Learned estimates of DFT results for possibly hypothetical materials (not calculations):

ML-r2SCAN+rVV10 run on Ba₆TlZn₉Fe₂Se₁₇ (space group Cmcm) (remark: without LO-TO splitting) finished: highest optical phonon frequency at Γ = 282 1/cm